Estimates, from a fitted model

ML-estimated bandgap [eV]:
In₁.₉₆La₀.₀₄AlAs₃ | 1.13
NaIn₂P₃O₁₂ | 4.69
SiHgH₂O₅ [C2/c, no. 15] | 3.80
Ag₂Sr₀.₉₅Ba₀.₀₅GeS₄ | 1.82
K₄IrCrO₆ | 0.75
V₂O₄.₉₇Se₀.₀₃ | 2.17
Pt₀.₃Sn₀.₇Se₂ | 1.00
Ni2Sn3Cl10 | 2.75
Na₂CdSi₀.₉₁Ge₁.₀₉S₆ | 3.06
Ce₂.₄Eu₀.₆Mg₀.₅SiS₇ | 2.17
Cu₂ZnSn₀.₃₁Si₀.₆₉S₄ | 2.33
La₂Mo₀.₄W₀.₆O₆ | 3.49
SrZnSnSe₄ | 2.13
Sn0.96Ga0.04Te [Fm-3m] | 0.24
Y₀.₉₆VC₀.₀₄Se₂O₈ | 2.65
AlV3O9 | 2.58
Ge₀.₃₄Sn₀.₆₆S | 1.29
PbI₀.₀₄Br₀.₉₆Cl | 3.86
Mo₀.₈₃P₀.₁₇O₃ [P6/mmm, no. 191] | 2.74
Tb0.09Bi0.91VO4 | 2.63
Ga₀.₂₆La₀.₇₄As₀.₄₉Sb₀.₅₁ | 0.15
CoB₂O₃F₂ | 4.35
NaScTe₂O₆ | 4.21
Rb₁.₈K₁.₂MgH₅ | 4.41
Al₁.₆Ga₀.₄O₃ | 7.46
SrMg₂BN₃ | 3.04
La₂Ge₂Se₂O₅ | 2.90
Mg₂H₈Se₃N₂O₁₂ | 5.11
Eu3Si2Ag2O8 | 2.42
Rb₂Ag₂GeO₄ | 2.76
KYAl₂Mg₂Te₇ | 1.97
Cs₂Mn(SeO₃)₂ | 4.10